Estimates for ideal, clean interfaces

When P63/mmc Ho(0001) on Cmce KO(110) is calculated with ML-estimated r2SCAN+rVV10 (remark: this method failed a lab check: work of separation), the work per unit area to separate the interface into two free surfaces is 2.88 J m⁻².
We ran ML-estimated r2SCAN+rVV10 on La(111)/rock salt-structured KCl(001) (remark: this method failed a lab check: a work of adhesion's change between two substrates) and found that its reversible work per unit area to separate the interface into two free surfaces is 0.43 J m⁻².
We ran ML-estimated r2SCAN+rVV10 on Pnma Ru2Si(001) on I-42d CuGaS2(101) (remark: this method failed a lab check: work of separation) and found that its work per unit area to separate the interface into two free surfaces is 1.85 J m⁻².
When Pnma NiGe(011) on Fm-3m LaS(100) is calculated with ML-estimated r2SCAN+rVV10, the work per unit area to separate the interface into two free surfaces is 1.69 J m⁻².